Compound, Symmetry, Functional, Result
triclinic Zr3MoMn8, P1, ML-r2SCAN, single-crystal elastic constant C11 195 GPa
rhombohedral Cs2Ti(IO3)6, R-3, ML-r2SCAN, F_vib(298 K) 18 meV per atom
tetragonal Sr3As2P, I422, ML-r²SCAN+rVV10 and r²SCAN, total infrared absorption intensity 1429 km/mol
PdAuSn, P4/nmm, ML-r2SCAN, DOS(EF) 0.368 per eV per atom